Surrogate-model predictions

At the ML-r²SCAN+rVV10 level, BiInO3(100) (Pna21) with a CuS2(110) (Pa-3) overlayer (remark: this method failed a lab check: work of separation) shows a work of separation of 0.99 J/m².

According to ML-r²SCAN+rVV10, P42/mnm Ti2N(210) on Cmcm NaAlF4(010) (remark: this method failed a lab check: work of separation) has a work of separation of 0.32 J/m².

At the ML-r²SCAN+rVV10 level, TaSi2(0001) (P6422) with a Hf5Al3N(0001) (P63/mcm) overlayer shows a work of separation of 3.86 J/m².

According to ML-r²SCAN+rVV10, Ba2ZrS4(001) (I4/mmm) with a Ti3AlN(100) (Pm-3m) overlayer (remark: this method failed a lab check: work of separation) has a work of separation of 1.33 J/m².

At the ML-r²SCAN+rVV10 level, P42/mnm FeGa3(111) on P63/mmc MoSe2(0001) shows a work of separation of 0.67 J/m².

At the ML-r²SCAN+rVV10 level, TaN(10-10) (P-6m2) with a CoAl(110) (Pm-3m) overlayer shows a work of separation of 2.41 J/m².

At the ML-r²SCAN+rVV10 level, Sn(101) (I41/amd) with a Pt(110) (Fm-3m) overlayer shows a work of separation of 3.8 J/m².

At the ML-r²SCAN+rVV10 level, PtAl(100) (P213) with a ZrB2(10-11) (P6/mmm) overlayer shows a work of separation of 3.03 J/m².

According to ML-r²SCAN+rVV10, PbTiO3(100) (P4mm) with a MoO2(010) (P21/c) overlayer (remark: this method failed a lab check: work of separation) has a work of separation of 1.1 J/m².

According to ML-r²SCAN+rVV10, CsAgO(100) (I4/m) with a PtS(110) (P42/mmc) overlayer has a work of separation of 0.86 J/m².

According to ML-r²SCAN+rVV10, ThOS(001) (P4/nmm) with a CuAlO2(01-12) (R-3m) overlayer has a work of separation of 0.52 J/m².

According to ML-r²SCAN+rVV10, LiH(100) (Fm-3m) with an InTe(100) (Fm-3m) overlayer (remark: this method failed a lab check: work of separation) has a work of separation of 0.39 J/m².

According to ML-r²SCAN+rVV10, Bi2Ru2O7(100) (Fd-3m) with a LaSb(100) (Fm-3m) overlayer has a work of separation of 1.71 J/m².

At the ML-r²SCAN+rVV10 level, I41md TaP(103) on R-3m Bi4Se3(0001) shows a work of separation of 0.72 J/m².

At the ML-r²SCAN+rVV10 level, BaPdS2(010) (Cmcm) with a LuS(100) (Fm-3m) overlayer (remark: this method failed a lab check: work of separation) shows a work of separation of 1.13 J/m².

At the ML-r²SCAN+rVV10 level, P-6m2 MoP(10-11) on P63mc KSnAs(10-10) (remark: this method failed a lab check: work of separation) shows a work of separation of 1.32 J/m².

According to ML-r²SCAN+rVV10, the Au(001)/α-cristobalite-structured SiO2(001) interface (remark: this method failed a lab check: a work of adhesion's change between two substrates) has a work of separation of 1.21 J/m².

According to ML-r²SCAN+rVV10, the Ga(010)/SrO(110) interface (remark: this method failed a lab check: a work of adhesion's change between two substrates) has a work of separation of 1.48 J/m².

According to ML-r²SCAN+rVV10, Te2SO7(010) (Pmn21) with a Nb5B6(010) (Cmmm) overlayer (remark: this method failed a lab check: work of separation) has a work of separation of 1.07 J/m².

At the ML-r²SCAN+rVV10 level, Li3PO4(101) (Pnma) with a Ti2N(210) (P42/mnm) overlayer (remark: this method failed a lab check: work of separation) shows a work of separation of 1.25 J/m².

According to ML-r²SCAN+rVV10, Pt2Si(112) (I4/mmm) with a Ca(100) (Fm-3m) overlayer has a work of separation of 2.95 J/m².

At the ML-r²SCAN+rVV10 level, SrMg2Bi2(10-11) (P-3m1) with a NbP(001) (I41md) overlayer (remark: this method failed a lab check: work of separation) shows a work of separation of 1.86 J/m².

At the ML-r²SCAN+rVV10 level, Mg(10-10) (P63/mmc) with a ZrTe2(0001) (P-3m1) overlayer shows a work of separation of 0.73 J/m².

According to ML-r²SCAN+rVV10, SnO2(100) (P42/mnm) with a PtS(110) (P42/mmc) overlayer has a work of separation of 1.17 J/m².

At the ML-r²SCAN+rVV10 level, VB(001) (Cmcm) with a TiSe2(0001) (P-3m1) overlayer shows a work of separation of 1.42 J/m².

According to ML-r²SCAN+rVV10, Cmcm InVO4(010) on Ibam Ba2ZnSb2(011) has a work of separation of 1.43 J/m².

At the ML-r²SCAN+rVV10 level, LuRh2(111) (Fd-3m) with a Rh(110) (Fm-3m) overlayer shows a work of separation of 4.33 J/m².

At the ML-r²SCAN+rVV10 level, Mg2PN3(100) (Cmc21) with a TiO2(100) (P42/mnm) overlayer shows a work of separation of 0.83 J/m².

According to ML-r²SCAN+rVV10, the Rh(111)/NbSi2(0001) interface (remark: this method has passed no lab check, and failed one on pairs that react) has a work of separation of 5.01 J/m².

According to ML-r²SCAN+rVV10, NbAs2(001) (C2/m) with a CrO2(100) (P42/mnm) overlayer has a work of separation of 2.65 J/m².

At the ML-r²SCAN+rVV10 level, the Ce(111)/Ta3N5(110) interface (remark: this method failed its lab check) shows a work of separation of 2.87 J/m².

According to ML-r²SCAN+rVV10, Te2O5(100) (P21) with a MgO2H2(0001) (P-3m1) overlayer has a work of separation of 0.49 J/m².